Machine-learning estimates, not calculations

| Crystal | Space group | System | Theory | Remark | Result |
|---|---|---|---|---|---|
| monoclinic ZrO2 | - | substitutional Hf on the Zr site next to one Be atom in place of a host Zr atom | ML-estimated HSE06 | - | binding energy for Be_Zr(+2) + Hf_Zr(0) → Be_Zr–Hf_Zr(+2) 0.03 eV |
| BAs | F-43m | -1 state of Br(i), zinc-blende | ML-r2SCAN | - | long-range migration barrier 1.51 eV |
| SiGe, ordered as zinc blende (the real alloy is random) | - | vacancy left by a missing Ge atom in the first coordination shell of Cu at an interstitial site | ML-predicted HSE06 | - | energy gain upon v_Ge(-3) + Cu_i(+1) → v_Ge–Cu_i(-2) 2.32 eV |
| wurtzite AlN | - | S_N-Te_N complex | surrogate HSE06 | - | fixed-charge binding energy (q = 0) 0.51 eV |
| alpha-Al2O3 | R-3c | F on O's site next to interstitial vanadium (V, which isn't a vacancy) | ML-estimated HSE06 | - | binding energy (positive if they attract) (F_O(+1) + vanadium_i(+3) → F_O–vanadium_i(+4)) -1.12 eV |
| cubic InP | F-43m | C on In's site next to interstitial Cr | estimated HSE06 | - | charge-conserving binding energy for C_In(+1) + Cr_i(+1) → C_In–Cr_i(+2) 0.34 eV |
| rutile TiO2 | P42/mnm | P_O-C_i complex | ML-HSE06 | shallow levels aren't counted | transition level above valence band (+8/+7) 1.34 eV |
| wurtzite GaN | P63mc | Ge_Ga-Ga_i pair | ML-estimated HSE06 | - | stabilization energy of the pair in Ge_Ga(+1) + Ga_i(+1) + 2 e⁻ → Ge_Ga–Ga_i(0) 0.37 eV |
| 4H-SiC | - | O-on-C substitution paired with Pt on the Si sublattice at nearest-neighbour distance | estimated HSE06 | - | binding energy associated with O_C(+2) + Pt_Si(-1) → O_C–Pt_Si(+1) 2.25 eV |
| m-HfO2 | - | Sn substituting for Hf next to Lu on the Hf sublattice | estimated HSE06 | - | pair binding energy at total charge +1 0.16 eV |
| beta-Si3N4 | - | Ge-on-Si substitution next to a single Zn atom replacing Si | surrogate HSE06 | - | binding energy of the pair in charge state -4 -1.45 eV |
| β-Ga2O3 | C2/m | nearest-neighbor pair of a Zr atom occupying a Ga site and Mo at a Ga site | ML-HSE06 | shallow levels aren't counted | E(+2/+1) − E_VBM 2.76 eV |
| zinc-blende GaAs | F-43m | first-neighbour pair formed by Se on the As sublattice and a single Si atom replacing Ga | ML-predicted HSE06 | - | binding energy (positive if they attract) (Se_As(+1) + Si_Ga(+1) + 2 e⁻ → Se_As–Si_Ga(0)) -0.1 eV |
| diamond cubic Si | - | Y on Si's site next to interstitial Fe | ML-HSE06 | shallow levels aren't counted | +1/0 level relative to the VBM 0.46 eV |
| wurtzite ZnO | - | Cu replacing a Zn atom paired with an extra, interstitial Cr atom | ML-estimated HSE06 | - | binding energy (positive if they attract) (Fermi level at the conduction band's bottom) 1.14 eV |
| HfSiO4 | I41/amd | vanadium migration by the interstitial mechanism, zircon-type, charge +1 | ML-HSE | - | migration barrier 0.81 eV |
| crystalline InGaZnO4, with Ga and Zn ordered in rows | - | Si-on-Zn substitution and P substituting for Zn on neighbouring sites | ML-HSE06 | - | charge-neutral pair binding energy -0.31 eV |
| α-quartz SiO2 | P3221 | missing O atom paired with an extra, interstitial K atom | ML-predicted HSE06 | shallow levels aren't counted | (+1/0) level measured from the valence band maximum 6.05 eV |
| SnO2 | P42/mnm | mobile interstitial Si with charge +2, rutile | ML-estimated HSE06 | - | hopping barrier for long-range diffusion 1.09 eV |
| hexagonal La2O3 | - | nearest-neighbor pair of zinc on the lanthanum site and nitrogen in place of one oxygen atom | ML-HSE06 | shallow levels aren't counted | E(+3/+2) − E_VBM 1.97 eV |
| litharge-type SnO | - | C_Sn-Sn_O complex | ML-estimated HSE06 | - | binding energy (positive if they attract) (C_Sn(+2) + Sn_O(+2) → C_Sn–Sn_O(+4)) 2.23 eV |
| bixbyite Y2O3 | - | first-neighbour pair formed by the Zr-on-Y substitution and Ta at a site normally held by Y | ML-estimated HSE06 | - | binding energy evaluated at the conduction band's bottom 0.21 eV |
| Hf0.5Zr0.5O2 in hafnia's polar orthorhombic form, with Hf and Zr in alternate (001) planes | - | one N atom in place of a host O atom as a nearest neighbour of the Ag-on-Hf substitution | ML-estimated HSE06 | shallow levels aren't counted | 0/-1 thermodynamic level (from VBM) 2.48 eV |
| InGaAs2 | - | +2 state of Cd atom at an interstitial site, ordered zinc-blende | estimated r2SCAN | - | rate-limiting migration barrier 0.68 eV |